{"compound": "Ni2Mg3CaP6O21", "space_group": "P1, #1", "method": "ML-r²SCAN", "average linear thermal expansivity at T = 300 K [×10⁻⁶ K⁻¹]": 8.2}
{"compound": "Ni5Ba", "space_group": "P6/mmm, #191", "method": "ML-r2SCAN, quasi-harmonic to first order", "αV/3 at 300 K (r2SCAN) [×10⁻⁶ K⁻¹]": 13.4}
{"compound": "RbH2PO3S", "space_group": "Cm, #8", "method": "ML-r2SCAN, quasi-harmonic to first order", "αV/3 at 300 K (r2SCAN) [×10⁻⁶ K⁻¹]": 23.2}
{"compound": "Ce3Ti9BN3", "space_group": "P2/m", "method": "ML-r2SCAN, quasi-harmonic to first order", "αV/3 at 300 K (r2SCAN) [×10⁻⁶ K⁻¹]": 7.3}